Surrogate-model predictions

* RbHgF<sub>3</sub>(110) grown on AgInTe<sub>2</sub>(110): ML-predicted r2SCAN+rVV10 ideal work of separation 1.1 J/m²
* IrSi(101) grown on Ti<sub>5</sub>Al<sub>2</sub>C<sub>3</sub>(0001): ML-predicted r2SCAN+rVV10 ideal work of separation 4.8 J/m²
* film of RuAl(110) on B<sub>2</sub>O<sub>3</sub>(01−11): ML-predicted r2SCAN+rVV10 (remark: this method failed a lab check: a work of adhesion's change between two substrates) ideal work of separation 0.6 J/m²
* RuO<sub>2</sub>(100) grown on MnPt(110): ML-predicted r2SCAN+rVV10 ideal work of separation 2.7 J/m²
* Ta<sub>2</sub>Ni(110) grown on KLaO<sub>2</sub>(0001): ML-predicted r2SCAN+rVV10 (remark: this method failed a lab check: work of separation) ideal work of separation 0.6 J/m²
* Ga(001) grown on AcCl<sub>3</sub>(10-10): ML-predicted r2SCAN+rVV10 (remark: this method failed a lab check: work of separation) ideal work of separation 0.3 J/m²
* TaS<sub>2</sub>(0001) grown on VB(010): ML-predicted r2SCAN+rVV10 ideal work of separation 3 J/m²
* I4/mmm Ba2PbO4(112) on Pmc21 ScAlN2(100) [wurtzite (11-20)]: ML-predicted r2SCAN+rVV10 ideal work of separation 2 J/m²
* I4/mcm SrS2(112) on Pnma Sn2S3(001): ML-predicted r2SCAN+rVV10 ideal work of separation 0.4 J/m²
* AuSn(10-11) grown on BaPd(010): ML-predicted r2SCAN+rVV10 ideal work of separation 1.8 J/m²
* C2/m Pt3Si(110) on Fm-3m CoSi2(111): ML-predicted r2SCAN+rVV10 ideal work of separation 3.4 J/m²
* Ti<sub>2</sub>GaC(0001) grown on SrS(100): ML-predicted r2SCAN+rVV10 (remark: this method failed a lab check: work of separation) ideal work of separation 1.3 J/m²